Estimates for ideal, clean interfaces

According to ML-estimated r2SCAN+rVV10, Pnma ZrPtGe(100) on I4mm BaSrTi2O6(110) [perovskite (100)] (remark: this method failed a lab check: work of separation) has a work of separation of 3.3 J/m². At the ML-estimated r2SCAN+rVV10 level, F-43m YNiBi(110) on C2/m BaBiO3(010) shows a work of separation of 2.9 J/m². At the ML-estimated r2SCAN+rVV10 level, Ta(110) on a Ni3S2(01-12) substrate shows a work of separation of 3.8 J/m². At the ML-estimated r2SCAN+rVV10 level, PdCoO2(0001) on a CaPtF6(11-20) substrate (remark: this method failed a lab check: work of separation) shows a work of separation of 1.5 J/m².